ErBi2O4Br in P4/mmm; ML-r2SCAN; static relative permittivity 23.3
body-centered cubic tantalum, niobium dissolved at low concentration; ML-r2SCAN; solution energy relative to the elemental solute 0.06 eV
MoMg3N4 in I-42m; ML-r2SCAN; r2SCAN electronic dielectric constant 5.07
P213 RuSi (110)/Pbcn CaB2O4 (001) interface; ML-r2SCAN+rVV10 with HSE06 band edges; band offset VBM(RuSi) − VBM(CaB2O4) 3.79 eV
amorphous Si0.86Ta0.09Y0.05O1.23N0.527; ML-HSE06 (remark: a learned potential made the glass); estimated E_gap (incl. tail states) 3.71 eV
Ca2Ni5Ge2 in P4/mmm, (001) surface; an ML model of the study of adsorption in HSE06+D4 (starting from r2SCAN's structures); H* adsorption energy ΔE_ads (hybrid DFT, HSE06+D4) -0.54 eV
Mg2LaSbN4 in Pmn21; ML-r2SCAN; static relative permittivity 13.0
MgSc7ZnP8Au7 in I4mm; ML-r2SCAN; bulk elastic modulus 106 GPa
junction between Si1−xGex (x = 0.90625) and Al0.5625Ga0.4375As0.6875P0.3125 on a (110) Ge substrate; ML-HSE06 + spin-orbit coupling (remark: this method failed a lab check); band offset VBM(Si0.09375Ge0.90625) − VBM(Al0.5625Ga0.4375As0.6875P0.3125) 1.02 eV
R-3m KBiS2(10-14) on Fm-3m TiN(100); ML-r2SCAN+rVV10 (remark: this method failed a lab check); work per unit area to separate the interface into two free surfaces 0.83 J/m^2
Zn8Co2Fe2Hf in C2/m; ML-r2SCAN; bulk elastic modulus 120 GPa
amorphous Si55N38O7 (at.%, density 2.326 g/cm³); ML-r2SCAN+rVV10 (remark: a learned potential made the glass); energy of formation from the elements -0.86 eV atom⁻¹
junction between Si1−xGex (x = 0.875) and Si1−xGex (x = 0.53125) on a (001) Si0.3125Ge0.6875 substrate; ML-HSE06 + spin-orbit coupling (remark: this method failed a lab check); band offset CBM(Si0.46875Ge0.53125) − CBM(Si0.125Ge0.875) -0.27 eV
Cr2ScTlO8 in P-3m1; ML-r2SCAN; formation energy per atom -2.20 eV atom⁻¹
(100)-oriented Au4Sc3 surface in C2/m; ML-r2SCAN; E_vac − E_F 3.57 eV
P dissolved in Cu at 750 K; ML-r2SCAN; Gibbs free energy of grain boundary segregation -0.84 eV